Approximate values from a learned model (not first-principles results)

Ir(111)/single-layer SnO / ML-r²SCAN+rVV10 / ideal work of separation (unrelaxed): 2.23 J m-2
LiYNi2Ge2 [Ama2] / ML-r2SCAN / unscreened plasma frequency ω$_{p}$ from the r²SCAN functional: 4.23 eV
BeSi$_{3}$As$_{2}$ [P$\bar{4}$m2], Ni in an interstitial position / an ML model of the study of a defect (r²SCAN, against HSE06's band edges) (remark: further charges may be stable) / mid-gap defect formation energy in the most favourable chemical-potential limit: 1.79 eV
Zn(0001) coating on ZrO2-terminated cubic perovskite-structured BaZrO$_{3}$(001) / ML-r²SCAN+rVV10 with HSE06 band edges / electron Schottky barrier: 1.59 eV
Ta2Pd9Au [P-6m2], Ta migration by the vacancy mechanism, path: the easiest / ML-r²SCAN on a learned potential's paths / migration barrier: 2.56 eV
Ca in Al at 800 K / ML-r2SCAN / GB segregation free energy: -1.06 eV
SrMg7Te2Se2S4 [Imm2], temperature: 300 / ML-r²SCAN+rVV10 / r2SCAN-BTE orientationally averaged lattice thermal conductivity at 300 K in the isotopically pure limit: 4.1 W/(m·K)
Cu$_{3}$Ta$_{2}$Ge(0001) [P6$_{3}$/mmc] / ML-r2SCAN / surface energy σ: 2.11 J m-2